Predictions of a model fitted to DFT

compound	space group	case	method	remark	result
HfPt2	No. 139	-	ML-PBEsol	-	bulk elastic modulus 219 GPa
In0.9375Al0.0625As0.1875P0.8125/In0.25Al0.75As0.75P0.25 on GaAs(001)	-	-	ML-HSE06 + spin-orbit coupling	this method failed a lab check	conduction band lineup (In0.25Al0.75As0.75P0.25 measured from In0.9375Al0.0625As0.1875P0.8125) 0.34 eV
CsTlRuO4	No. 63	-	ML-r2SCAN	-	mh* 4.8 m0
Mn3SnC	No. 221	interchange of one Sn atom and one Mn atom, charge: 0	ML-r2SCAN	-	close anti-site pair energy 2.75 eV
anti-Ruddlesden–Popper Ca4Bi2O(001)/rhombohedral AgInO2(01-12) heterojunction	-	-	ML-r2SCAN+rVV10 with HSE06 band edges	-	valence band lineup (Ca4Bi2O measured from AgInO2) 2.22 eV
LiCo4GaO8	No. 216	-	ML-r2SCAN+U	-	mh* 6.3 m0
YZnSiN3	No. 9	-	ML-r2SCAN	-	estimated Eg 3.09 eV
calcium fluorochloride	No. 129	Cl vacancy	ML-HSE06	further charges may be stable	charge-state transition level (+/0) referenced to the VBM 5.73 eV